# Surrogate-model predictions (not simulated directly)

Na3Ca2PaS6 (space group C2/m, #12) by ML-DFT (r2SCAN) → ε_s 11.6
Cu3VS4(110) [P-43m]/SnO2(100) [P42/mnm] heterostructure by ML-r2SCAN+rVV10 with HSE06 band edges → VBO (film − the substrate) 2.66 eV
Mn3NbAl8C12(1 3 0) surface (space group I4, #79) by ML-r2SCAN+rVV10 → work function Φ 4.32 eV
AuNO3 (space group R3c, #161), Ho_{Au} by ML-r2SCAN with HSE06 band edges (remark: further charges may be stable; 4f levels left out) → ε(0/1+) − E_v 1.68 eV
ZnGaAlAs2S (space group P3m1), (11-21) surface, from the bulk band edges by ML-DFT (r2SCAN) → valence band maximum below the vacuum level 5.40 eV
Sn/In0.1875Ga0.8125As0.875Sb0.125 heterostructure (substrate: Si0.75Ge0.25(001)) by ML-HSE06+SOC (remark: this method failed a lab check) → VBO (first layer − the second layer) 0.39 eV
B(OH)3 (space group R-3, #148) by ML-r2SCAN+rVV10 → bulk modulus K 30.8 GPa
GaF3(10-14) [R-3c] grown on SrSnS3(110) [Pm-3m] by ML-r2SCAN+rVV10 (remark: this method failed a lab check) → interfacial work of separation 1.26 J/m²
LaBi7S12(0 1 0) surface (space group P21/m, #11) by ML-DFT (r2SCAN) → surface energy 0.37 J/m²
Li2AgSb(110) [F-43m] with a Ru(10-11) [P63/mmc] overlayer, fit 2 by ML-r2SCAN+rVV10 with HSE06 band edges (remark: this method failed a lab check) → n-type SBH 0.68 eV
72.6HfO2–15.3Al2O3–12.1La2O3 glass (mol%) by ML-r2SCAN+rVV10 (remark: a learned potential made the glass) → material density 7.58 g/cc
PdInF6 (space group P-1, #2) by ML-hybrid DFT (HSE06) → high-frequency dielectric constant 2.76
Pnnm Pd2B(110) on C2/c SrAl4O7(110), fit 2 by ML-r2SCAN+rVV10 with HSE06 band edges (remark: this method failed a lab check) → n-type SBH 2.51 eV
Rh2Si/ZnO(0001) interface by ML-DFT (r2SCAN) → interfacial energy γ 1.02 J/m²
Ir2PtAl2 (space group R-3m, #166) by ML-DFT (r2SCAN) → modulus of rigidity (G) 109 GPa
Cu5As4(1 2 1) surface (space group I4/m, #87) by ML-DFT (r2SCAN) → work function Φ 4.88 eV
amorphous Sc67Ga33 oxide by ML-hybrid DFT (HSE06) (remark: a learned potential made the glass) → estimated bandgap with tail states 4.82 eV
amorphous Fe41Si38Mg21 oxide by ML-r2SCAN+rVV10 (remark: a learned potential made the glass) → elastic modulus (E) 86 GPa
CeO2 (space group Fm-3m, #225), F_{O} by ML-r2SCAN with HSE06 band edges (remark: further charges may be stable) → ε(0/1+) − E_v 3.05 eV
film of CdSi3 on a-HfO2 by ML-DFT (r2SCAN) (remark: a learned potential made the glass) → work of separation W_sep without relaxation 1.57 J/m²
CuGaSe2(110) [I-42d] with a Ti(0001) [P63/mmc] overlayer by ML-r2SCAN+rVV10 with HSE06 band edges (remark: this method failed a lab check) → n-type SBH 0.16 eV
Sr4Ta2O9(11-20) surface (space group P-6, #174) by ML-DFT (r2SCAN) → surface energy 0.87 J/m²
LaZn2GaSi(1 0 1) surface (space group Imm2, #44) by ML-r2SCAN+rVV10 → work function Φ 3.18 eV
Ga4V2O11 (space group R32, #155), Vac_{V} migration, ion charge: 2, path: the easiest by ML-HSE06 on a learned potential's paths → migration barrier E_m 2.18 eV
Li2S2O7 (space group P-1), Fe on Li's site, in the growth that favours it most by ML-r2SCAN with HSE06 band edges (remark: further charges may be stable) → defect formation enthalpy with the Fermi energy at midgap 1.69 eV
LaZn5/O-terminated diamond(001) interface by ML-r2SCAN with HSE06 band edges (remark: this method failed a lab check) → n-type SBH 3.80 eV
amorphous Te40Si39Zr21 oxide by ML-r2SCAN+rVV10 (remark: a learned potential made the glass) → elastic modulus (E) 59 GPa
Mg13In2Ga4As6Rh2 (space group P-3, #147) by ML-DFT (r2SCAN) → bulk modulus K 62 GPa
ErNiSb(110) [F-43m] with a FePt(101) [P4/mmm] overlayer by ML-r2SCAN+rVV10 with HSE06 band edges (remark: this method failed a lab check; 4f levels left out) → n-type SBH 0.13 eV
TiW2Ir9 (space group P4/mmm) by ML-DFT (r2SCAN) → intraband plasma frequency 4.88 eV
HfO2(100) [Pca21] grown on ScB2(10-11) [P6/mmm] by ML-r2SCAN+rVV10 (remark: this method failed a lab check) → interfacial work of separation 2.33 J/m²
SrAuZn2Si (space group I4mm, #107) by ML-DFT (r2SCAN) → ΔH_f -0.49 eV atom⁻¹